Estimates, from a fitted model

For each compound: ML-estimated band gap [eV]; ML-estimated high-frequency dielectric constant; ML-estimated bulk modulus [GPa]; ML-estimated elastic modulus [GPa]
Ba2PbO3.6S0.4, 2.62 4.1 54 58
SrMg2P2, 2.09 6.9 55 101
Na$_5$IO$_6$ (R-3c), 3.41 2.7 58 84
YLaS$_3$, 2.29 6.7 76 85
BiHgAlSe$_4$, 1.46 9 32 42.7
ScTlSe$_{1.96}$S$_{0.04}$, 0.94 9 47 65
Co$_2$Sr$_6$Cs$_4$N$_3$Cl$_{11}$, 2.62 3.2 30 36.5
Eu0.5Nd1.5Te2O, 0.79 9 56 62